Output of a DFT surrogate for materials that may not exist (not simulated directly):

Calculations on tetragonal Ti-Au-Zn compound TiAu₄Zn₃ (P4/mmm) with ML-r²SCAN yield an optical dielectric constant (imaginary part, 633 nm) of 18.3.